Ba3 Mg4 W1 Zn1 (P4/nmm) by ML-r2SCAN+rVV10 => energy of the lowest-lying plasmon 9 eV
Ag1 Pt2 Se4 (Fd3̄m) by ML-r2SCAN meta-GGA => energy of the lowest-lying plasmon 18 eV